BiAl₀.₇₅Sc₀.₂₅O₃/Y₀.₅Bi₀.₅ScO₃ heterojunction, (001) orientation, at the in-plane lattice constant of KNbO₃ / an ML model of a dielectric-dependent hybrid with spin–orbit coupling (remark: this method failed a lab check) / valence-band edge of BiAl₀.₇₅Sc₀.₂₅O₃ above that of Y₀.₅Bi₀.₅ScO₃: -0.33 eV
a-Sm₀.₈Ta₀.₂O₁.₇ on a GaN substrate / ML-r²SCAN with hybrid band edges (remark: a learned potential made the glass; this method failed a lab check; 4f levels left out) / CBO (Sm₀.₈Ta₀.₂O₁.₇ relative to GaN): 1.53 eV